Learned estimates of DFT results for materials that may not exist:

Within ML-r2SCAN, Ti2IrPtCu2In2 (P-4m2) is found to have a reflection dip wavelength λ_dip of 441 nm. HfPt2 (Cmmm) was studied in ML-r2SCAN, where its reflection dip wavelength λ_dip equals 528 nm.